Machine-learning estimates, not calculations

formula & space group & system & functional & remark & result \\
\hline
θ-Al2O3 & - & complex of C replacing an Al atom and a Ga atom occupying an Al site & ML-estimated HSE06 & - & binding energy (positive if they attract) (C_Al(-1) + Ga_Al(0) → C_Al–Ga_Al(-1)) 0.11 eV \\
monoclinic HfO2 & - & As at a Hf site paired with a N interstitial & surrogate HSE06 & - & binding energy (positive if they attract) (As_Hf(-1) + N_i(-1) → As_Hf–N_i(-2)) 1 eV \\
4H-SiC & P63mc & nearest-neighbour pair of a single As atom replacing Si and S substituting for C & ML-predicted HSE06 & - & binding energy (positive if they attract) (As_Si(+1) + S_C(0) → As_Si–S_C(+1)) 1.05 eV \\
bixbyite In2O3 & - & Lu on In's site next to N on O's site & ML-predicted HSE06 & shallow levels aren't counted & +4/+3 level below the conduction band minimum 1.7 eV \\
wurtzite gallium nitride & P6₃mc & defect pair of interstitial Li and interstitial vanadium & estimated HSE06 & shallow levels aren't counted & trap level Et − Ev (4+/3+) 0.84 eV \\
MgO & Fm-3m & Re on Mg's site next to interstitial vanadium (V, which isn't a vacancy) & estimated HSE & - & binding energy (energy released on pairing) for Fermi level at the conduction band minimum 1.97 eV \\
silicon & - & Br_int in the +3 charge state & surrogate r2SCAN & - & kinetic barrier to long-range diffusion 1.89 eV \\
β-Si3N4 & - & substitutional Be on the Si sublattice next to Se at a N site & ML-estimated HSE06 & shallow levels aren't counted & charge transition level (0/-1) below the conduction band minimum 4.84 eV \\
β-Ga2O3 & - & V_Ga vacancy next to a V_Ga vacancy & ML-HSE06 & shallow levels aren't counted & E(-3/-4) − E_VBM 2.5 eV \\
cuprite (Cu2O) & - & Nb occupying one Cu site next to a vacant O site & estimated HSE06 & shallow levels aren't counted & transition level above valence band (+2/+1) 1.01 eV \\
SiGe, ordered as zinc blende (the real alloy is random) & - & interstitially diffusing Al in the -1 charge state & surrogate r2SCAN & - & diffusion barrier 1.12 eV \\
monoclinic ZrO2 & - & interstitial Li beside Se in place of one O atom & surrogate HSE06 & - & fixed-charge binding energy for Se_O(+2) + Li_i(+1) → Se_O–Li_i(+3) -0.05 eV \\
In0.5Ga0.5As, with In and Ga in alternate (001) planes (the real alloy is mostly random) & - & nearest-neighbor pair of the Ga vacancy and a Nb_In substitution & estimated HSE06 & shallow levels aren't counted & 0/-1 ionization level above the VBM 0.41 eV \\
hafnon, HfSiO4 & - & first-neighbour pair formed by the La-on-Si substitution and a single Al atom replacing Hf & ML-HSE06 & shallow levels aren't counted & +2/+1 charge-state transition energy above the VBM 0.28 eV \\
diamond & - & single Be atom replacing C directly beside an interstitial Cr atom & surrogate HSE06 & shallow levels aren't counted & ε(0/-1) referenced to the valence band edge 3.62 eV \\
h-BN & - & substitutional Hf on the B site directly beside one Cl atom in an interstitial position & ML-predicted HSE06 & - & binding energy of the pair in charge state +2 -0.25 eV \\